Surrogate-model predictions

cubic diamond (C), Sc replacing a C atom paired with a C atom at an interstitial site
functional: ML-estimated HSE06
binding energy for Sc_C(0) + C_i(+1) → Sc_C–C_i(+1): 4.45 eV

α-Al2O3, Fe_Al-Sc_Al pair
functional: ML-estimated HSE06
binding energy of the pair in charge state -1: 0.24 eV

cubic BN, 1NN complex of interstitial F with Sn on the B sublattice
functional: surrogate HSE06
neutral-state association energy: 5.65 eV

zinc-blende GaAs, nearest-neighbour pair of Be occupying one Ga site and I at a site normally held by As
functional: ML-predicted HSE06
binding energy with pair and constituents neutral: 2.06 eV

4H-SiC (P63mc), Ca on Si's site next to Ga on Si's site
functional: ML-HSE06
binding energy (positive if they attract) (Ca_Si(0) + Ga_Si(-1) → Ca_Si–Ga_Si(-1)): 0.17 eV

monoclinic HfO2 (P21/c), nearest-neighbour configuration of F on the O sublattice and Nb occupying one Hf site
functional: surrogate HSE06
complex binding energy for total charge -2: 0.27 eV

α-quartz SiO2 (P3221), interstitial H next to As substituting for O
functional: surrogate HSE06
stabilization energy of the pair in As_O(0) + H_i(+1) → As_O–H_i(+1): 1.06 eV

wurtzite GaN (P63mc), nearest-neighbor pair of sulfur replacing a nitrogen atom and manganese in place of one gallium atom
functional: ML-estimated HSE06
binding energy of the complex formed via Mn_Ga(0) + S_N(+1) → Mn_Ga–S_N(+1): 0.48 eV

bixbyite In2O3, substitutional Ag on the In sublattice paired with substitutional Cu on the In sublattice
functional: ML-HSE06
binding energy when E_F lies at the conduction band's bottom: -1.15 eV

anatase (TiO2), nearest-neighbour configuration of a single Li interstitial and one Na atom in place of a host Ti atom
functional: surrogate HSE06
binding energy of the +2 complex: 0.17 eV

Hf0.5Zr0.5O2 in hafnia's polar orthorhombic form, with Hf and Zr in alternate (001) planes, single O vacancy next to Ge at a site normally held by Hf
functional: surrogate HSE06
stabilization energy of the pair in Ge_Hf(-2) + v_O(0) → Ge_Hf–v_O(-2): 1.22 eV

β-Ga2O3, nearest-neighbor pair of an O atom at an interstitial site and a vacancy on the Ga site
functional: estimated HSE06
binding energy, neutral complex from neutral partners: 2.35 eV

zinc-blende InP, selenium in place of one phosphorus atom next to an extra, interstitial cobalt atom
functional: ML-estimated HSE06
binding energy, neutral complex from neutral partners: -0.36 eV

β-Si3N4, nearest-neighbour configuration of the O-on-N substitution and Ta occupying one Si site
functional: ML-HSE06
complex binding energy with E_F at the valence band's top: -0.44 eV

quartz-type GeO2, first-neighbour pair formed by the F_i defect and an extra Be atom between lattice sites
functional: ML-HSE06
binding energy (positive if they attract) (between neutral defects): 4.01 eV

monoclinic ZrO2, 1NN complex of Mg at a site normally held by Zr with W at a site normally held by Zr
functional: ML-predicted HSE06
binding energy for E_F pinned at the host's own trapped hole's level: -0.22 eV